formula & space group & case & functional & E_vac − E_VBM [eV] \\
\hline
Na5MgVB2O8 & Pmn21 & (010) surface, from the bulk band edges & ML-r2SCAN+U & 2.58 \\
Gd2FeAlO6 (gadolinium iron aluminum oxide) & R-3 & (10-11) slab, from the bulk band edges & ML-r2SCAN+U & 5.87 \\
potassium hexanitroruthenate(II) & R-3 & (10-11) slab, from the bulk band edges & ML-HSE & 6.31 \\
rock-salt magnesium telluride & - & (210) slab, from the bulk band edges & ML-r²SCAN & 5.11 \\
Mg2CrO5 (magnesium chromium oxide) & C2/m & (13-1) slab, from the bulk band edges & ML-HSE & 8.15 \\
La2WO6 & P212121 & (010) surface, from the bulk band edges & ML-HSE & 7.13 \\
ScSiS3 & R-3 & (01-12) slab, from the bulk band edges & ML-r2SCAN+rVV10 & 6.22 \\
In2SbP & I-42d & (101) slab, from the bulk band edges & ML-HSE & 4.89 \\